Predictions of a model fitted to DFT for possibly hypothetical materials (not simulated directly)

ML-r2SCAN+U run on Cs2LaNp3O12 (space group P-1, #2) finished: F_vib including zero-point energy at 100 K = 47.6 meV atom⁻¹
ML-r2SCAN run on Dy4SeS5 (space group C2/m, #12) finished: F_vib including zero-point energy at 100 K = 26.9 meV atom⁻¹
ML-r2SCAN run on SrGa2SiO3N2 (space group P212121) finished: F_vib including zero-point energy at 100 K = 77.0 meV atom⁻¹
ML-r2SCAN+rVV10 run on RaAu2SiS4 (space group I222, #23) finished: F_vib including zero-point energy at 100 K = 30.2 meV atom⁻¹
ML-r2SCAN run on K5ThF9 (space group P4/mmm, #123) finished: F_vib including zero-point energy at 100 K = 31.1 meV atom⁻¹
ML-r2SCAN+U run on mullite-type YMn2O5 finished: F_vib including zero-point energy at 100 K = 72.0 meV atom⁻¹
ML-r2SCAN run on BaAl2S4 (space group I-4c2, #120) finished: F_vib including zero-point energy at 100 K = 42.0 meV atom⁻¹
ML-r2SCAN run on YHfSbO6 (space group P-31c, #163) finished: F_vib including zero-point energy at 100 K = 66.2 meV atom⁻¹
ML-r2SCAN run on Sb12CrO20 (space group I23) finished: F_vib including zero-point energy at 100 K = 52.1 meV atom⁻¹
ML-r2SCAN run on TiGe2F9 (space group P-1, #2) finished: F_vib including zero-point energy at 100 K = 47.9 meV atom⁻¹
ML-r2SCAN+rVV10 run on Cs2AgVS4 (space group Fddd) finished: F_vib including zero-point energy at 100 K = 24.7 meV atom⁻¹
ML-r2SCAN+U run on Mn7Si3O14 (space group Cm) finished: F_vib including zero-point energy at 100 K = 74.6 meV atom⁻¹
ML-r2SCAN+rVV10 run on AuTlS2 (space group P42/m, #84) finished: F_vib including zero-point energy at 100 K = 18.6 meV atom⁻¹
ML-r2SCAN run on Ba2ScTiSi2O9F (space group P1, #1) finished: F_vib including zero-point energy at 100 K = 72.6 meV atom⁻¹
ML-r2SCAN+U run on CsScO2 (space group P-1, #2) finished: F_vib including zero-point energy at 100 K = 46.8 meV atom⁻¹
ML-r2SCAN+U run on C12H6O2S2 (space group P21/c, #14) finished: F_vib including zero-point energy at 100 K = 182.2 meV atom⁻¹
ML-r2SCAN run on Ca2YMnS5 (space group Cmc21, #36) finished: F_vib including zero-point energy at 100 K = 31.7 meV atom⁻¹
ML-r2SCAN run on CaGd2ZrCoO7 (space group P21/m, #11) finished: F_vib including zero-point energy at 100 K = 54.2 meV atom⁻¹
ML-r2SCAN run on KH2AsO4 (space group P212121, #19) finished: F_vib including zero-point energy at 100 K = 121.6 meV atom⁻¹
ML-r2SCAN+U run on VMoO3 (space group C2/c) finished: F_vib including zero-point energy at 100 K = 68.0 meV atom⁻¹
ML-r2SCAN run on Ac2OSe2 (space group P21/c, #14) finished: F_vib including zero-point energy at 100 K = 21.5 meV atom⁻¹
ML-r2SCAN run on Li2YSn2PdF17 (space group P1, #1) finished: F_vib including zero-point energy at 100 K = 53.0 meV atom⁻¹
ML-r2SCAN run on CaMoO4 (space group R32, #155) finished: F_vib including zero-point energy at 100 K = 65.3 meV atom⁻¹
ML-r2SCAN run on Ba2RhSbO6 (space group Cm) finished: F_vib including zero-point energy at 100 K = 53.8 meV atom⁻¹